Approximate values from a learned model for real and hypothetical materials

Calculations on tetragonal FeNb₂PSe₂ (P4/mcc) with ML-r²SCAN yield a shear modulus of 32.4 GPa.
With ML-r²SCAN, we obtain for Tl3AgMo2O8 (P-3m1) a shear modulus of 10.4 GPa.
Calculations on orthorhombic Hf₂Mg₅BAu₆S (Cmc2₁) with ML-r²SCAN yield a shear modulus of 37.8 GPa.
Calculations on rhombohedral Hf₃Mg₂N (R3m) with ML-r²SCAN yield a shear modulus of 54 GPa.